Properties predicted by machine learning.

The (11-20) surface plane of Sc5Si3C [P63/mcm, #193] was studied in ML-r²SCAN, where its WF equals 4.39 eV.

Within ML-r²SCAN, La2CuSi4Ir5Au3 [Pmmn, #59] is found to have a plasma energy ħω_p of 3.29 eV.

Within ML-r2SCAN+rVV10 with HSE06 band edges, a film of cubic V3Sn(100) on cubic ZnS(110) (remark: this method failed a lab check) is found to have an n-type Schottky barrier height of 1.18 eV.

β-Al0.25Ga1.75O3/β-Al0.75In0.5Ga0.75O3 on β-Al0.75In0.25GaO3(001) was studied in an ML model of a dielectric-dependent hybrid+SOC (remark: this method failed a lab check), where its valence band offset of β-Al0.25Ga1.75O3 with respect to β-Al0.75In0.5Ga0.75O3 equals -0.12 eV.